Values estimated by a neural network

With ML-r2SCAN+rVV10, we obtain for the (100) surface of Ca₃BiN (Pm3̄m, cubic) an ionization potential (IP) of 2.36 eV.
With ML-DFT-r2SCAN, we obtain for the (010) surface of ZnB₄P₂Se₄ (C222, orthorhombic) an ionization potential (IP) of 5.25 eV.
Calculations on the (101) surface of Ba2Pa2O7 (P21) with ML-DFT-r2SCAN yield an ionization potential (IP) of 4.81 eV.
Calculations on the (001) surface of Sr₃Sc₂O₆ (I4/mmm, tetragonal) with ML-DFT-r2SCAN yield an ionization potential (IP) of 4.51 eV.
With ML-DFT-r2SCAN, we obtain for the (100) surface of Sr₃Ti₂O₇ (I4/mmm, tetragonal) an ionization potential (IP) of 4.53 eV.
With ML-DFT-r2SCAN, we obtain for the (001) surface of Ra₃Er₂O₅I₂ (I4/mmm, tetragonal) (remark: 4f levels left out) an ionization potential (IP) of 6.26 eV.
Calculations on the (112) surface of Na₂PuS₃ (C2/m, monoclinic) with ML-r2SCAN+rVV10 yield an ionization potential (IP) of 5.17 eV.
Calculations on the (110) surface of ordered Zn₀.₂₅Hg₀.₅Cd₀.₂₅S (I4̄2m, tetragonal) with ML-DFT-r2SCAN yield an ionization potential (IP) of 6.11 eV.
With ML-r2SCAN+rVV10, we obtain for the (110) surface of Cs₂K₂PdPo₂Br₂ (Pbam, orthorhombic) an ionization potential (IP) of 3.06 eV.
With ML-DFT-r2SCAN, we obtain for the (101̄0) surface of ZnMoN₂ (P6₃mc, hexagonal) an ionization potential (IP) of 4.12 eV.
Calculations on the (112̄0) surface of Be₄BPS₄ (R3m, rhombohedral) with ML-DFT-r2SCAN yield an ionization potential (IP) of 5.82 eV.
With ML-DFT-r2SCAN, we obtain for the (104) surface of Ce₂CdP₂Se₂ (P4₂/nmc, tetragonal) an ionization potential (IP) of 4.48 eV.
With ML-r2SCAN+U+rVV10, we obtain for the (120) surface of CuMg30VO32 (Pmmm) an ionization potential (IP) of 3.12 eV.
With ML-r2SCAN+rVV10, we obtain for the (201̄) surface of ordered Mg₀.₈Zn₀.₂S (C2/m, monoclinic) an ionization potential (IP) of 5.77 eV.
Calculations on the (010) surface of Ga₅As₃O₃ (Cm, monoclinic) with ML-DFT-r2SCAN yield an ionization potential (IP) of 5.70 eV.
With ML-DFT-r2SCAN, we obtain for the (112) surface of NaBa₂B₁₇C (Cm, monoclinic) an ionization potential (IP) of 3.98 eV.
With ML-DFT-r2SCAN, we obtain for the (010) surface of KErHgSe₃ (Cmcm, orthorhombic) (remark: 4f levels left out) an ionization potential (IP) of 3.53 eV.
Calculations on the (100) surface of Cs2LiAs (Cmcm) with ML-r2SCAN+rVV10 yield an ionization potential (IP) of 1.58 eV.
With ML-DFT-r2SCAN, we obtain for the (101) surface of NaGeSb (P4/nmm) an ionization potential (IP) of 3.65 eV.
Calculations on the (310) surface of BiTa₂O₅N (Pna2₁, orthorhombic) with ML-DFT-r2SCAN yield an ionization potential (IP) of 6.17 eV.
With ML-DFT-r2SCAN, we obtain for the (110) surface of RhTiAsO₆ (P4₂nm, tetragonal) an ionization potential (IP) of 6.63 eV.
Calculations on the (210) surface of Zn₅OSe₄ (I4̄, tetragonal) with ML-DFT-r2SCAN yield an ionization potential (IP) of 6.01 eV.
Calculations on the (101̄0) surface of K₁₄CuSe₇Cl₂₉ (P6̄m2, hexagonal) with ML-DFT-r2SCAN yield an ionization potential (IP) of 5.36 eV.
With ML-DFT-r2SCAN, we obtain for the (103) surface of Na₂La₂Ti₃O₁₀ (I4/mmm, tetragonal) an ionization potential (IP) of 5.63 eV.